Surrogate-model predictions

Q: What does ML-predicted r2SCAN+rVV10 give for cubic MgAu (100) with a hexagonal Nb2GaC (0001) overlayer?
A: The work of separation is 3.29 J/m².

Task: estimate the ML-predicted r2SCAN+rVV10 result for cubic NbIr3 (111) with a cubic Fe (100) overlayer.
Answer: work of separation 4.67 J/m²